Estimates, from a fitted model

# ML-estimated band gap [eV]; ML-estimated average volume per atom [Å³ per atom]
SrGa2Se4 2.93 26.8
Li4CaBi2O6 3.38 13.03
CuIn0.1Si0.9Te2 1.14 26.8
Zn5CaS5.4Se0.6 3.27 20.9
Ca2Sb2O2S3 2.20 21.1
Mn0.36Zn0.64GeN2 2.76 11.94
MnH3BrO5 (Pbca, orthorhombic) 2.58 11.39
Dy3Al0.5Si0.85Ge0.15S7 2.60 20.8
Tl2.9Li0.1NbS4 2.19 27.6
Si0.3Sn0.7O2 4.41 10.86
Mg2Ga2Te3S2 2.14 25.8
K3Nd0.3Bi5.7ClO10 2.90 19.70
Ge3As3Ir 0.83 19.22
Sr5Nb0.5Ta0.5N5 1.89 19.15
InAs0.74Sb0.26 0.20 29.4
NaIn5Te8 1.18 34.8
ZnAl2Se2.45S1.55 3.60 22.7
Mo0.26W0.74S0.22Se1.78 1.64 20.0
YbV2Fe0.5In0.5O8 2.64 13.59
Tb0.4Dy1.6Se2O7 4.55 14.65
ZnAg2GeSe4 1.61 24.4
Na2CdS2 2.85 22.8
SmNbSe4 1.00 24.3
K3As7Pb2O21 3.81 15.33